A fitted model's guesses

NH<sub>4</sub>LiMgF<sub>4</sub> (Pna2<sub>1</sub>, No. 33); ML-r2SCAN; largest shear thickness coupling k2: 6 %
Hg<sub>3</sub>Cd<sub>4</sub>MgTe<sub>8</sub> (P1, No. 1); ML-r2SCAN; largest shear thickness coupling k2: 0 %
ZnHgTe<sub>2</sub> (Cm, No. 8); ML-r2SCAN; largest shear thickness coupling k2: 0 %
Zn<sub>2</sub>HgMg<sub>2</sub>Se<sub>5</sub> (I-4m2, No. 119); ML-r2SCAN+rVV10 and r2SCAN; largest shear thickness coupling k2: 3 %
Mg<sub>5</sub>CaTeS<sub>5</sub> (Cm, No. 8); ML-r2SCAN; largest shear thickness coupling k2: 6 %
CdK<sub>2</sub>GeSe<sub>2</sub>S<sub>2</sub> (Fmm2, No. 42); ML-r2SCAN; largest shear thickness coupling k2: 3 %
SrCaTeWO<sub>8</sub> (R3m, No. 160); ML-r2SCAN; largest shear thickness coupling k2: 4 %
Be<sub>3</sub>Mn<sub>4</sub>Ge<sub>3</sub>O<sub>12</sub>Ti (P-43n, No. 218); ML-r2SCAN+U and HSE06; largest shear thickness coupling k2: 1 %
Fe<sub>5</sub>PaBa<sub>4</sub>B<sub>4</sub>O<sub>20</sub> (P1, No. 1); ML-r2SCAN+U and HSE06; largest shear thickness coupling k2: 4 %
LiKGeO<sub>3</sub> (Pna2<sub>1</sub>, No. 33); ML-r2SCAN; largest shear thickness coupling k2: 7 %
AgVSb2Se6 (P1); ML-r2SCAN+rVV10 and HSE06; largest shear thickness coupling k2: 12 %
FeC4 (C2221); ML-r2SCAN; largest shear thickness coupling k2: 0 %
Si<sub>3</sub>Sn<sub>2</sub>Ge<sub>3</sub>O<sub>16</sub> (P6<sub>3</sub>mc, No. 186); ML-r2SCAN+U and HSE06; largest shear thickness coupling k2: 0 %
Mg2GaAlTe4 (I-42m); ML-r2SCAN+rVV10 and r2SCAN; largest shear thickness coupling k2: 1 %
RbCa2F5 (C2); ML-r2SCAN; largest shear thickness coupling k2: 2 %